A fitted model's guesses for real and hypothetical materials (not simulated directly).

[ML-r2SCAN+rVV10 with HSE06 band edges] monolayer GeSe on Cd(0001) (remark: this method failed a lab check): n-type Schottky barrier height = 0.67 eV
[ML-r2SCAN+rVV10 with HSE06 band edges] Al(110)–ML BiOBr interface (remark: this method failed a lab check): n-type Schottky barrier height = -0.51 eV
[ML-r2SCAN+rVV10 with HSE06 band edges] Ru(10-11)–ML PtS2 interface (remark: this method failed a lab check): n-type Schottky barrier height = 1.42 eV
[ML-r2SCAN+rVV10 with HSE06 band edges] Rh(111)–ML PtSe2 interface (remark: this method failed a lab check): n-type Schottky barrier height = 1.17 eV
[ML-r2SCAN+rVV10 with HSE06 band edges] monolayer HfSe2 on IrTe2 (remark: this method failed a lab check): n-type Schottky barrier height = 0.30 eV
[ML-r2SCAN+rVV10 with HSE06 band edges] TiN(100)–ML SnSe interface (remark: this method failed a lab check): n-type Schottky barrier height = 0.09 eV
[ML-r2SCAN+rVV10 with HSE06 band edges] Cd(10-10)–ML ZrNCl interface (remark: this method failed a lab check): n-type Schottky barrier height = 0.16 eV
[ML-r2SCAN+rVV10 with HSE06 band edges] Bi(01-12)–ML PtS2 interface (remark: this method failed a lab check): n-type Schottky barrier height = 0.65 eV
[ML-r2SCAN+rVV10 with HSE06 band edges] monolayer Bi2Te3 on Bi(01-12) (remark: this method failed a lab check): n-type Schottky barrier height = -0.65 eV
[ML-r2SCAN+rVV10 with HSE06 band edges] Sb(0001)–ML MoSi2N4 interface (remark: this method failed a lab check): n-type Schottky barrier height = 0.59 eV
[ML-r2SCAN+rVV10 with HSE06 band edges] TiN(100)–ML Sb2Te3 interface (remark: this method failed a lab check): n-type Schottky barrier height = -0.45 eV
[ML-r2SCAN+rVV10 with HSE06 band edges] ZrSiSe–ML SnSe2 interface (remark: this method failed a lab check): n-type Schottky barrier height = 0.21 eV
[ML-r2SCAN+rVV10 with HSE06 band edges] monolayer GeS on Ag(111) (remark: this method failed a lab check): n-type Schottky barrier height = 0.90 eV
[ML-r2SCAN+rVV10 with HSE06 band edges] monolayer PbI2 on Cr(110) (remark: this method failed a lab check): n-type Schottky barrier height = 1.04 eV
[ML-r2SCAN+rVV10 with HSE06 band edges] Au(100)–ML MoSSe (Se side down) interface (remark: this method failed a lab check): n-type Schottky barrier height = 0.94 eV
[ML-r2SCAN+rVV10 with HSE06 band edges] Cu(111)–ML WS2 interface (remark: this method failed a lab check): n-type Schottky barrier height = 0.56 eV
[ML-r2SCAN+rVV10 with HSE06 band edges] Ga(010)–ML SnS2 interface (remark: this method failed a lab check): n-type Schottky barrier height = 0.77 eV
[ML-r2SCAN+rVV10 with HSE06 band edges] Tl(10-10)–ML arsenene interface (remark: this method failed a lab check): n-type Schottky barrier height = 0.52 eV
[ML-r2SCAN+rVV10 with HSE06 band edges] In(101)–ML ZrS3 interface (remark: this method failed a lab check): n-type Schottky barrier height = 0.04 eV
[ML-r2SCAN+rVV10 with HSE06 band edges] Co(0001)–ML GaSe interface (remark: this method failed a lab check): n-type Schottky barrier height = 0.74 eV
[ML-r2SCAN+rVV10 with HSE06 band edges] NiSi2(110)–ML MoTe2 interface (remark: this method failed a lab check): n-type Schottky barrier height = 0.81 eV
[ML-r2SCAN+rVV10 with HSE06 band edges] monolayer GaTe on NiSi2(111) (remark: this method failed a lab check): n-type Schottky barrier height = 0.91 eV
[ML-r2SCAN+rVV10 with HSE06 band edges] Td-MoTe2–ML TiS3 interface (remark: this method failed a lab check): n-type Schottky barrier height = 0.35 eV
[ML-r2SCAN+rVV10 with HSE06 band edges] Ag(111)–ML SnSe interface (remark: this method failed a lab check): n-type Schottky barrier height = 0.69 eV